| compound | space group | functional | phonon free energy Fph(1000 K) [meV per atom] |
|---|---|---|---|
| Dy4O4(BO3)Cl | P21/c | ML-DFT-r2SCAN | -234 |
| CoP | Pnma | ML-DFT-r2SCAN | -256 |
| CaIrRh2 | Cmcm | ML-DFT-r2SCAN | -421 |
| TaCuO3 | P21/c | ML-DFT-r2SCAN | -259 |
| CaSr5S6 | C2/m | ML-r2SCAN+rVV10 | -385 |
| Rb2VIBr5 | Imm2 | ML-r2SCAN+rVV10 | -560 |
| Mn6Si2W2Se13S | P-6m2 | ML-r2SCAN+rVV10 | -394 |
| LaMn3Zn2 | Pnma | ML-DFT-r2SCAN | -432 |